Machine-learning estimates, not calculations

| Crystal | Symmetry | System | Theory | Remark | Result |
|---|---|---|---|---|---|
| 4H-SiC | - | P_C-Cr_i complex | estimated HSE06 | - | binding energy of the complex formed via P_C(+1) + Cr_i(+1) → P_C–Cr_i(+2) -0.42 eV |
| alpha-quartz SiO2 | P3221 | complex of P in place of one O atom and Sn substituting for Si | surrogate HSE06 | - | binding energy (positive if they attract) (P_O(+2) + Sn_Si(0) → P_O–Sn_Si(+2)) 2.04 eV |
| LiTaO3 | - | +2 state of S_i, rhombohedral | estimated r2SCAN | - | rate-limiting migration barrier 1.2 eV |
| zinc-blende boron arsenide | - | defect pair of an interstitial Cr atom and an interstitial vanadium atom | ML-HSE06 | - | binding energy of the complex (Cr$_{i}^{0}$ + vanadium$_{i}^{0}$ ⇌ (Cr$_{i}$–vanadium$_{i}$)$^{0}$, energy cost of separating the pair) 1.05 eV |
| hexagonal La2O3 | - | complex of a Ba atom occupying a La site and substitutional Li on the La sublattice | ML-estimated HSE06 | - | E_B (neutral) 1.04 eV |
| wurtzite AlN | - | nearest-neighbor pair of a V_N vacancy and As on the N site | ML-predicted HSE06 | shallow levels aren't counted | +3/+2 level, VBM-referenced 0.92 eV |
| ZnTe | - | As(i) with charge +1, zinc-blende | ML-HSE06 | - | diffusion barrier 0.52 eV |
| crystalline InGaZnO4, with Ga and Zn ordered in rows | - | complex of substitutional W on the In sublattice and W replacing an In atom | estimated HSE06 | - | binding energy (positive if they attract) (W_In(+2) + W_In(+2) → W_In–W_In(+4)) -0.74 eV |
| monoclinic HfO2 | - | fluorine atom occupying an oxygen site next to a Li_i interstitial | surrogate HSE06 | - | reaction energy gain for F_O(+1) + Li_i(-1) → F_O–Li_i(0) 0.62 eV |
| silicon | - | S on Si's site next to interstitial Co | ML-estimated HSE06 | shallow levels aren't counted | position of the +1/0 level above the VBM 1.01 eV |
| ZrN | Fm-3m | substitutional Pd on the Zr sublattice diffusing with a Zr vacancy, rock-salt | ML-estimated r2SCAN | - | diffusion barrier 3.22 eV |
| 2H-WS2 | P63/mmc | nearest-neighbor pair of Si on the W site and B on the W site | ML-HSE06 | shallow levels aren't counted | transition level above valence band (0/-1) 0.27 eV |
| rhombohedral LaAlO3 | R-3c | first-neighbour pair formed by Lu on the Al sublattice and Re occupying one La site | estimated HSE06 | shallow levels aren't counted | 0/-1 level relative to the VBM 4.33 eV |
| quartz-type GeO2 | - | nearest-neighbour pair of a single Hf atom replacing Ge and Lu at a site normally held by Ge | ML-predicted HSE06 | shallow levels aren't counted | transition level above valence band (+1/0) 1.2 eV |
| beta-Si3N4 | - | Mg substituting for Si paired with Te at a N site | surrogate HSE06 | - | reaction energy gain for Mg_Si(0) + Te_N(+2) → Mg_Si–Te_N(+2) 4.1 eV |
| monoclinic Ga2O3 | - | complex of substitutional Se on the O sublattice and Sn at a Ga site | estimated HSE06 | - | reaction energy gain for Se_O(+2) + Sn_Ga(+1) → Se_O–Sn_Ga(+3) -1.04 eV |